Calculated results with some random noise added

compound, space group, case, method, remark, result
wurtzite aluminium nitride, -, Mn(Al), approximate HSE06, -, charge-state transition level (0/-1) referenced to the VBM 2.52 eV
indium gallium zinc oxide, P2/m, "(H(i) + Al(Zn)) complex, compositionally ordered alloy", approximate HSE06, at or just beyond a band edge in HSE06, charge-state transition level (+2/0) referenced to the VBM 3.72 eV
baddeleyite-type hafnium dioxide, -, (V(O) + In(Hf)) complex, approximate HSE06, -, charge-state transition level (-1/-2) referenced to the VBM 5.77 eV
2H-molybdenum(IV) sulfide, -, (V(Mo) + W(Mo)) complex, approximate HSE06, W_Mo–v_Mo(-3) may not be converged, charge-state transition level (-2/-3) referenced to the VBM 1.48 eV
tetragonal rutile tin(IV) oxide, -, (N(O) + In(Sn)) complex, approximate HSE06, at or just beyond a band edge in HSE06, charge-state transition level (-1/-2) referenced to the VBM 3.11 eV
diamond cubic Si, Fd-3m, B on Si's site next to Ga on Si's site, approximate HSE06, -, charge-state transition level (0/-1) referenced to the VBM -0.12 eV
cubic scandium(III) oxide, -, Al(Sc), approximate HSE06, -, charge-state transition level (0/-1) referenced to the VBM 6.04 eV